| Formula | Symmetry | Theory | Electron polaron effective mass [m₀] |
|---|---|---|---|
| calcium zirconium oxide (Ca2Zr3O8) | #201 | ML-DFT-r2SCAN | 1.96 |
| lutetium titanium oxide (Lu2TiO5) | #15 | ML-DFT-r2SCAN | 10.0 |
| beryllium cadmium selenide (BeCd4Se5) | #160 | ML-r²SCAN+rVV10 and r²SCAN | 0.133 |
| ruthenium antimonide (RuSb3) | #2 | ML-DFT-r2SCAN | 0.50 |
| AgPO3 | #12 | ML-r²SCAN+rVV10 and r²SCAN | 0.87 |
| calcium palladium lead oxide (CaPdPbO4) | #74 | ML-DFT-r2SCAN | 1.11 |
| barium gallium oxide (BaGa2O4) | #5 | ML-DFT-r2SCAN | 0.65 |
| La2Zr2O5S2 | #139 | ML-DFT-r2SCAN | 1.31 |
| Al6Zn7Cd7MoO26 | P4mm | ML-DFT-r2SCAN | 0.46 |
| SrZnPF | #129 | ML-DFT-r2SCAN | 0.374 |
| Ba3Cr6SnGe2S15 | #4 | ML-DFT-r2SCAN | 2.54 |
| barium indium gallium oxide (Ba2InGaO5) | #36 | ML-DFT-r2SCAN | 0.51 |